A fitted model's guesses for known or invented materials (not simulated directly).

We ran ML-r²SCAN+rVV10 on the (112) surface of Al2SeS2 (space group I41md) (from the bulk band edges) and found that its ionization potential is 6.3 eV. We ran ML-r²SCAN on the neutral Al vacancy in β-Mn-type Mo3Al2C (Al-rich) and found that its defect formation energy is 1.6 eV. When TiSi2 on c-BN(110) is calculated with ML-r²SCAN with HSE06 band edges (remark: this method failed a lab check), the electron barrier is 2.9 eV. We ran ML-r²SCAN on CaScGa3S7 (space group P21) and found that its mean electron mass is 1.4 electron masses. We ran ML-r²SCAN, averaged at 300 K, over all directions on Mg2ZnCdTe2Se2 (space group Pmmn) and found that its mean hole mass is 0.7 mₑ. When a Li interstitial defect in In2AsP (space group P-4m2) is calculated with an ML model of the study of a defect (r²SCAN, against HSE06's band edges) (remark: further charges may be stable), the defect's formation energy in mid-gap, under the growth that favours it is -0.1 eV. We ran ML-r²SCAN and HSE06 on K6NbCuO3F10 (space group P-1) and found that its electronic permittivity is 2.1. We ran ML-r²SCAN+rVV10 on single-layer GaS on an Ir(100) electrode and found that its unrelaxed work of separation is 1.4 J/m².